Machine-learning estimates (not simulated directly)

We ran ML-r2SCAN meta-GGA on CsK2HfSn4 in C2 and found that its hole effective mass is 1.18 m_0.
We ran ML-r2SCAN+rVV10 on the interface between thallium(0001) and pseudobrookite-structured tantalum(V) nitride (011) (remark: this method failed a lab check) and found that its interfacial cleavage energy is 0.68 J m⁻².
When As7O5(SeO3)4Cl3 in Pm is calculated with ML-r2SCAN meta-GGA, the electron band mass is 2.9 m_0.
When Re4C7 in Cm is calculated with ML-r2SCAN meta-GGA, the shear modulus μ is 235 GPa.
When a Ta_Au center in PbAuO2 in P-1 is calculated with an ML model of the study of a defect (r2SCAN, against HSE06's band edges) (remark: further charges may be stable), the defect formation energy at mid-gap under the most favorable growth conditions is 5.09 eV.
When a neutral Hg vacancy in Cu2Hg2SnSe5 in C2221 (Hg-rich) is calculated with ML-r2SCAN meta-GGA, the formation enthalpy is 0.91 eV.
We ran ML-r2SCAN+rVV10 with HSE06 band edges on the interface between hafnium(0001) and orthorhombic perovskite-structured lanthanum indate (100) and found that its Schottky barrier Φ_n is 0.60 eV.
We ran ML-r2SCAN meta-GGA on glassy Bi-doped Al2O3 (5 cation % Bi) (remark: a learned potential made the glass) and found that its static dielectric constant ε_0 is 9.3.
We ran ML-r2SCAN+rVV10 on the NaTaS3 (011) surface in Cmcm and found that its surface formation energy is 0.41 J m⁻².
When amorphous Co60Mg40 oxide is calculated with ML-r2SCAN+rVV10 (remark: a learned potential made the glass), the mass density ρ_m is 4.56 g/cm3.
We ran ML-r2SCAN+rVV10 on BiIr2O7 in C2/c and found that its predicted VBM–CBM gap is 0.00 eV.
We ran ML-HSE06 hybrid DFT on KPrGdNbO6 in P42/n and found that its high-frequency dielectric constant is 4.00.
When Zr30AlIn4CBi18 in P31m is calculated with ML-DFT-LDA, the bulk modulus is 113 GPa.
When the Nb–Bi exchange defect in Nb4AlBi3O16 in R-3 (charge: 0) is calculated with ML-r2SCAN meta-GGA, the formation energy of a pair of neighbouring anti-site defects is 2.32 eV.
When the HfZr2Sn (010) surface in Cmcm is calculated with ML-r2SCAN+rVV10, the work function Φ is 4.01 eV.
We ran ML-r2SCAN meta-GGA on a NiW/zirconia stack (remark: a learned potential made the glass; this method failed a lab check) and found that its effective work function is 4.20 eV.
We ran ML-r2SCAN meta-GGA on glassy Si-Ta-O (cation ratio Si:Ta = 86:14) (remark: a learned potential made the glass) and found that its static dielectric constant ε_0 is 4.81.
We ran ML-r2SCAN+U on Ra4Ce2PdPtO12 in R3 and found that its hole effective mass is 4.7 m_0.
When a Mg_Ga center in In2GaAlAs4 in I-4 is calculated with an ML model of the study of a defect (r2SCAN, against HSE06's band edges) (remark: further charges may be stable), the defect formation energy at mid-gap under the most favorable growth conditions is 0.29 eV.
We ran ML-r2SCAN+rVV10 on glassy tantalum germanium zirconium barium oxide (Ta0.74Ge0.1Zr0.08Ba0.08O2.29) (remark: a learned potential made the glass) and found that its Young's modulus is 86 GPa.
When Ca2ZrF8 in I-42m is calculated with ML-r2SCAN meta-GGA, the electron band mass is 11.5 m_0.
When the interface of lead hafnate with La0.5Y0.5ScO3 on LaInO3(001) is calculated with an ML model of a dielectric-dependent hybrid + SOC (remark: this method failed a lab check), the VBO (PbHfO3 − La0.5Y0.5ScO3) is 0.73 eV.
When the filled skutterudite PrOs4Sb12 (301) surface is calculated with ML-RPBE, the DFT-RPBE adsorption energy E_ads of C is 2.82 eV.
We ran ML-HSE06 hybrid DFT on Ga2OF4 in P-3c1 and found that its predicted VBM–CBM gap is 5.35 eV.
When cubic cadmium selenide (100) on a 4H silicon carbide (10-10) substrate is calculated with ML-r2SCAN+rVV10 with HSE06 band edges, the VBO (CdSe − SiC) is 0.32 eV.
We ran ML-r2SCAN meta-GGA on an antimony/diamond(001) Schottky junction and found that its specific interfacial energy is 4.17 J m⁻².
When the ErAgTe10 (01-2) surface in P-1 is calculated with ML-r2SCAN+rVV10, the surface formation energy is 0.29 J m⁻².
We ran ML-r2SCAN+rVV10 with HSE06 band edges on cubic silicon(111) contacted by orthorhombic tungsten diphosphide (111) (remark: this method failed a lab check) and found that its Schottky barrier Φ_n is 0.51 eV.
We ran ML-r2SCAN+rVV10 on AgHg2GaSe2S2 in Cm and found that its predicted VBM–CBM gap is 0.00 eV.
When a Cl_O center in ZnCO3 in R-3c (in the growth that favours it most) is calculated with ML-r2SCAN with HSE06 band edges (remark: further charges may be stable), the energy of defect formation with the Fermi level at the gap centre is 3.29 eV.
When amorphous Si93Na7 oxide is calculated with ML-r2SCAN with HSE06's shift (remark: a learned potential made the glass; this method failed a lab check), the predicted optical band gap (Tauc) is 7.56 eV.
When Cs14Sb20Pb4S13 in Pc is calculated with ML-r2SCAN+rVV10, the shear modulus μ is 6.1 GPa.